1. MgCoGa4 [I4/mcm], (001) surface: an ML model of the study of adsorption in HSE06 (starting from r2SCAN's structures) HSE06 adsorption energy of CO -0.80 eV
2. Ti3Tc2Ga [P4/mmm], (103) surface: ML-r2SCAN energy of oxygen adsorption with the regularized-restored SCAN (r²SCAN) functional -2.79 eV
3. (0 0 1) Bi4 C4 Mo1 surface [I4/m]: ML-RPBE RPBE adsorption energy of OOH 3.75 eV
4. (0001) Al6 Pd12 Zn1 surface [R-3]: ML-RPBE RPBE adsorption energy of OH -0.16 eV
5. Sr2InBiN [P4/mmm], (112) surface: ML-r2SCAN energy of hydrogen adsorption with the regularized-restored SCAN (r²SCAN) functional -0.63 eV
6. (0 1 1) Ir3 Ni13 surface [Amm2]: ML-r2SCAN energy of oxygen adsorption with the regularized-restored SCAN (r²SCAN) functional -0.18 eV
7. (1 1 0) Ni1 Ru2 Ti1 surface [F-43m]: an ML model of the study of adsorption in HSE06+D4 (starting from r2SCAN's structures) E_ads of CO (HSE06+D4) -2.57 eV
8. (1 1 0) Nb3 Ru1 surface [Fm-3m]: an ML model of the study of adsorption in HSE06+D4 (starting from r2SCAN's structures) HSE06+D4 adsorption energy of oxygen -2.52 eV
9. (2 1 0) Cr1 Ru1 Ta2 surface [Fm-3m]: ML-RPBE E_ad of H using RPBE -0.79 eV
10. (10-18) As1 Pt1 surface [P-3m1]: ML-RPBE E_ad of Cl using RPBE -0.26 eV
11. (10-14) Al2 Mn1 O6 Sr1 surface [R-3]: an ML model of the study of adsorption in HSE06 (starting from r2SCAN's structures) HSE06 adsorption energy of NH3 -1.45 eV
12. NaCaPd8Al2 [P4/nmm], (001) surface: ML-RPBE E_ad of C using RPBE 2.89 eV